Rough figures, taken from calculations and perturbed at random

Formula & Space group & System & Functional & Remark & Result \\
\hline
α-quartz O$_{2}$Si & P3$_{2}$21, no. 154 & C–N defect pair ($\mathrm{C_{Si}}$–$\mathrm{N_{O}}$) & approximate HSE06 hybrid DFT & - & complex binding energy for neutral defects (energy cost of separating the pair) 1.01 eV \\
monoclinic HfO$_{2}$ & P2$_{1}$/c, no. 14 & Mg–vacancy pair moving on the Hf sublattice, charge state -6 & approximate HSE06 hybrid DFT & The guest and the vacancy have formal charges of one sign, so they may repel, and be kept together only by the definition & migration energy along [0 0 1] 2.08 eV \\
4H-CSi & P6$_{3}$mc, no. 186 & interstitial Hf diffusion, charge state 0 & approximate r2SCAN meta-GGA & The lowest form's or the saddle's largest moves, in the smaller cell and then in HSE06, add up to over 0.8 Å, so HSE06's value is less sure & migration barrier within the (0 0 1) plane 1.85 eV \\
bixbyite In$_{2}$O$_{3}$ & Ia$\bar{3}$, no. 206 & Sn–vacancy defect pair ($\mathrm{Sn_{In}}$–$\mathrm{V_{O}}$) & approximate HSE06 hybrid DFT & - & (1+/3+) transition level above the valence band 1.73 eV \\
HfO$_{4}$Zr & Pc, no. 7 & Ga–Ta defect pair ($\mathrm{Ga_{Hf}}$–$\mathrm{Ta_{Hf}}$), ordered alloy & approximate HSE06 hybrid DFT & some electrons of Ga_Hf–Ta_Hf(-4) may be the host's own; some electrons of Ga_Hf–Ta_Hf(-5) may be the host's own; Ga_Hf–Ta_Hf(-5) may not be converged; the host may rearrange around Ga_Hf–Ta_Hf(-5); the host may rearrange around Ga_Hf–Ta_Hf(-4) & (5−/4−) transition level above the valence band 5.36 eV \\
hexagonal La$_{2}$O$_{3}$ & P$\bar{3}$m1, no. 164 & Sn–vacancy pair moving on the La sublattice, charge state -2 & approximate HSE06 hybrid DFT & - & migration barrier within the (0 0 1) plane 1.71 eV \\
2H-AlN & - & O–Y defect pair ($\mathrm{O_{N}}$–$\mathrm{Y_{Al}}$) & approximate HSE06 hybrid DFT & - & complex binding energy for ($\mathrm{O_{N}}$-$\mathrm{Y_{Al}}$) (q = -1) formed from $\mathrm{O_{N}}$ (q = -1) + $\mathrm{Y_{Al}}$ (q = 0) (energy cost of separating the pair) 0.97 eV \\
rhombohedral AlLaO$_{3}$ & - & F–F defect pair ($\mathrm{F_{O}}$–$\mathrm{F_{O}}$) & approximate HSE06 hybrid DFT & - & complex binding energy for E$_{F}$ at midgap (energy cost of separating the pair) -0.29 eV \\
m-O$_{2}$Zr & - & Ge–Sc defect pair ($\mathrm{Ge_{Zr}}$–$\mathrm{Sc_{Zr}}$) & approximate HSE06 hybrid DFT & the host may rearrange around Ge_Zr–Sc_Zr(+1) & (0/1+) donor level above the valence band 0.5 eV \\
zinc-blende SiGe & F-43m & As on Si's site next to P on Si's site, an ordered alloy & approximate HSE06 hybrid DFT & As_Si–P_Si can rearrange into a lower defect; P_Si(+1) can rearrange into a lower defect & complex binding energy for ($\mathrm{As_{Si}}$-$\mathrm{P_{Si}}$) (q = +2) formed from $\mathrm{As_{Si}}$ (q = +1) + $\mathrm{P_{Si}}$ (q = +1) (energy cost of separating the pair) -0.26 eV \\
diamond cubic Si & Fd$\bar{3}$m, no. 227 & Sn–Co defect pair ($\mathrm{Sn_{Si}}$–$\mathrm{Co_{i}}$) & approximate HSE06 hybrid DFT & at or just beyond a band edge in HSE06 & (0/1+) donor level above the valence band 0.77 eV \\
GaAs & F-43m & Ge migration by the vacancy mechanism, zinc-blende, on Ga's site, paired with a vacancy of Ga, charge -2 & approximate r2SCAN meta-GGA & - & 3D migration barrier 2.19 eV \\
h-BN & P6$_{3}$/mmc, no. 194 & B–H defect pair ($\mathrm{B_{N}}$–$\mathrm{H_{i}}$) & approximate HSE06 hybrid DFT & B_N(+1) may not be converged & complex binding energy for E$_{F}$ at the VBM (energy cost of separating the pair) -0.1 eV \\
alpha-Al$_{2}$O$_{3}$ & R$\bar{3}$c, no. 167 & O–O defect pair ($\mathrm{O_{i}}$–$\mathrm{O_{i}}$) & approximate HSE06 hybrid DFT & O_i–O_i(-4) may not be converged & complex binding energy for ($\mathrm{O_{i}}$-$\mathrm{O_{i}}$) (q = -4) formed from $\mathrm{O_{i}}$ (q = -2) + $\mathrm{O_{i}}$ (q = -2) (energy cost of separating the pair) 0.24 eV \\
rock-salt CTa & Fm$\bar{3}$m, no. 225 & interstitial F diffusion & approximate r2SCAN meta-GGA & - & 3D migration barrier 0.67 eV \\
beta-N$_{4}$Si$_{3}$ & P6$_{3}$/m, no. 176 & B–Hf defect pair ($\mathrm{B_{Si}}$–$\mathrm{Hf_{Si}}$) & approximate HSE06 hybrid DFT & some electrons of B_Si–Hf_Si(-2) may be the host's own & complex binding energy for ($\mathrm{B_{Si}}$-$\mathrm{Hf_{Si}}$) (q = -2) formed from $\mathrm{B_{Si}}$ (q = -1) + $\mathrm{Hf_{Si}}$ (q = -1) (energy cost of separating the pair) 0.01 eV \\
3C-GaP & - & Cd–O defect pair ($\mathrm{Cd_{Ga}}$–$\mathrm{O_{P}}$) & approximate HSE06 hybrid DFT & - & (2−/0) transition level above the valence band 2.42 eV \\
N$_{2}$OSi$_{2}$ & Cmc2$_{1}$, no. 36 & P–P defect pair ($\mathrm{P_{Si}}$–$\mathrm{P_{Si}}$) & approximate HSE06 hybrid DFT & some electrons of P_Si–P_Si(-4) may be the host's own; P_Si–P_Si(-4) may not be converged & (4−/2−) transition level above the valence band 6.09 eV \\
anatase O$_{2}$Ti & I4$_{1}$/amd, no. 141 & interstitial W diffusion, charge state +4 & approximate HSE06 hybrid DFT & - & 3D migration barrier 2.29 eV \\
zinc-blende InP & F-43m & C on P's site next to a vacancy of In & approximate HSE06 hybrid DFT & C_P–v_In(+1) can rearrange into a lower defect; C_P–v_In can rearrange into a lower defect; v_In(0) can rearrange into a lower defect; the host may rearrange around v_In(0); v_In can rearrange into a lower defect & complex binding energy for ($\mathrm{C_{P}}$-$\mathrm{V_{In}}$) (q = +1) formed from $\mathrm{C_{P}}$ (q = -1) + $\mathrm{V_{In}}$ (q = 0) + 2 h⁺ (energy cost of separating the pair) 2.82 eV \\
diamond (C) & - & Mg–O defect pair ($\mathrm{Mg_{C}}$–$\mathrm{O_{C}}$) & approximate HSE06 hybrid DFT & - & complex binding energy for ($\mathrm{Mg_{C}}$-$\mathrm{O_{C}}$) (q = 0) formed from $\mathrm{Mg_{C}}$ (q = 0) + $\mathrm{O_{C}}$ (q = 0) (energy cost of separating the pair) 5.88 eV \\
wurtzite GaN & P6$_{3}$mc, no. 186 & Fe–Sn defect pair ($\mathrm{Fe_{Ga}}$–$\mathrm{Sn_{Ga}}$) & approximate HSE06 hybrid DFT & - & complex binding energy for ($\mathrm{Fe_{Ga}}$-$\mathrm{Sn_{Ga}}$) (q = 0) formed from $\mathrm{Fe_{Ga}}$ (q = -1) + $\mathrm{Sn_{Ga}}$ (q = +1) (energy cost of separating the pair) 0.63 eV \\
rock-salt MgO & - & B–N defect pair ($\mathrm{B_{Mg}}$–$\mathrm{N_{O}}$) & approximate HSE06 hybrid DFT & B_Mg–N_O(+4) has rearranged away from the named sites; B_Mg–N_O(+4) may not be converged & complex binding energy for ($\mathrm{B_{Mg}}$-$\mathrm{N_{O}}$) (q = +4) formed from $\mathrm{B_{Mg}}$ (q = +1) + $\mathrm{N_{O}}$ (q = +3) (energy cost of separating the pair) 3.87 eV \\
zinc-blende SZn & F$\bar{4}$3m, no. 216 & interstitial B diffusion, charge state +3 & approximate r2SCAN meta-GGA & - & 3D migration barrier 0.64 eV \\